Neither calculated nor measured, every value below is a machine-learned model's estimate of what the named method would find. Some random noise has been added.

Applied to an interface between VSi2 and Ge(110) containing vanadium at an interstitial site (remark: an idealized interface), ML-estimated r2SCAN gives the segregation energy (best interface site versus semiconductor bulk, negative values favour pile-up) as -3.3 eV.
The dopant segregation energy (best interface site relative to the semiconductor interior, negative if the interface is preferred) that ML-estimated r2SCAN assigns to an extra Ti atom between lattice sites where V meets SiGe(110) (remark: an idealized interface) is -2.3 eV.
Question: For the Rh(111)/α-cristobalite-type SiO2(111) boundary decorated with 0.35 ML of C (remark: not checked against measurements), what is the separation energy per unit area (after relaxation, impurity kept on the side that minimizes the energy) in ML-estimated r2SCAN? Answer: about 0.6 J/m2.
Next is substitutional Br in the first coordination shell of the Pt interstitial in silicon, where ML-estimated HSE06 puts the neutral complex binding energy at about 2.00 eV.
The ML-estimated HSE06 number for the defect binding energy (pair and separate parts all uncharged, positive means bound) of a pair of adjacent defects in SiGe comprising Nb occupying one Si site and the Ta_i defect is 1.92 eV.
For the best-site segregation energy (interface minus semiconductor interior) of one As atom in place of a host Si atom at the plane of contact between Pt3Sn and Si(001) (remark: an idealized interface), ML-estimated r2SCAN yields -1.0 eV.
[ML-estimated HSE06] The total vacancy-dopant binding energy for a vacancy whose nearest neighbours include one Ga and one In in silicon (remark: all defects neutral) is 2.99 eV.
Note that the ML-estimated HSE06 binding energy (separated minus paired, all defects neutral) for the first-neighbour pair formed by a single B interstitial and N on the Ge sublattice in germanium is 4.0 eV.
For the segregation energy per atom (most stable interface position minus a position inside the semiconductor) for the amorphous Zr0.6Tm0.4O1.54N0.17/Si(001) interface with C occupying one Si site (remark: an idealized interface; a learned potential made the glass), the ML-estimated r2SCAN value is -0.87 eV.
In the case of a film of CuPd(110) on IrO2(100) (rutile structure) with 11.8 atoms of H per square nanometre at the interface (remark: this method has passed no lab check, and failed one on pairs that react), the relaxed separation energy per unit area from ML-estimated r2SCAN+rVV10 is about 1.7 J/m².
The ML-estimated HSE06 binding energy (cost of moving the two defects far apart, all species neutral) for Be at a site normally held by Si and a single Cu atom replacing Ge on neighbouring sites in SiGe is 0.4 eV.
The ML-estimated HSE06 number for the pair binding energy (energy of the isolated neutral defects minus that of the neutral pair) of the Co-on-Ge substitution and substitutional Te on the Ge site on neighbouring sites in germanium is 2.3 eV.
